Estimates, from a fitted model

# ML-estimated fundamental band gap [eV]; ML-estimated characteristic Debye temperature [kelvin]; ML-estimated zero-frequency dielectric constant; ML-estimated average atomic volume [Å³]; ML-estimated melting point [K]
Cs2Si0.9Ge0.1Se4 2.2 130 7.7 35.3 878
Fe1.9Co0.1SiO4 3.3 510 9 10.82 1598
In0.9Al0.1Te0.5Se0.35S0.15 1.1 170 15 29.5 980
K2Y3V3PS12 1.4 280 12 22.1 1398
Mg2N2O5 3.6 440 5.8 11.39 842
NaCa2AlC4N8 4.5 450 8 13.37 1225
Al0.13Zn0.87S 3.6 350 9 19.82 1733
AgInTe2O8 2.5 360 11 13.14 1220
CsTi2F7 5.3 330 8 14.89 1086
BaLi2SnTe0.8Se3.2 1.8 200 11 27.7 1167
K2FeSi0.15Ge2.85Se8 1.8 180 10 27.9 886
Tl2Hg2.3Mg0.7S4 2.1 140 26 25.0 886
SrBeSi2P4 1.9 430 14 19.38 1647
K2Sc2As2Se9 1.5 180 14 27.4 918
LiGa0.06In0.94Te2 1.8 180 9 31.8 953
FeGa(BiO3)2 2.2 320 34 13.36 1312
Li3AlAs2 1.9 420 12 17.77 1428
Cu1.078Tl0.022Pt0.83Pd0.14Bi0.97S2.96 0.8 210 30 20.4 1041
WSe0.78S1.22 1.9 240 12 18.72 1614
Sr0.9Ba0.1MgSnSe4 2.0 210 11 28.5 1242
K2CdTe2 2.6 150 9 37.6 995
Mn0.8Co0.2O 3.3 470 18 10.94 1855
CsErMgSe3 2.9 180 10 30.3 1550
Ag2PdS3 1.0 190 14 19.35 927